Estimates, from a fitted model

# ML-estimated elastic constant C11 [GPa]; ML-estimated tensile modulus [GPa]; ML-estimated modulus of rigidity [gigapascals]; ML-estimated highest Raman-active frequency [cm-1]
AuZn2: 140 79 28.2 166
MoClRh: 170 95 36.5 356
FeF0.8Cl1.2: 90 50 19.4 457
Fe0.25Mn0.75F2: 110 84 32.8 501
Cu2MnGa: 120 114 42.7 220
Mo3O: 400 249 91 476
ZrMn4Al8: 250 198 82 405
Ga2Cu3Si3O12: 260 196 72 1009
GdGaP2: 130 101 40.8 363
V7Sn: 230 165 62 295
Sr(AgO)2: 100 70 26.5 472
CaNaF3: 120 78 31.9 416
HfAs12: 120 88 35.9 275
Zr3SiO8: 390 191 70 861
TaZn6: 160 151 58 251
Zn0.74Co0.0054Fe0.1746Mg0.08Al2O4: 290 265 103 805